ML-DFT-r2SCAN predicts that La8NaRb3N28O24 [No. 2] has an elastic stiffness constant C12 of 28 GPa.

ML-DFT-r2SCAN gives Al2CaSi2 [No. 139] an elastic stiffness constant C12 of 53 GPa.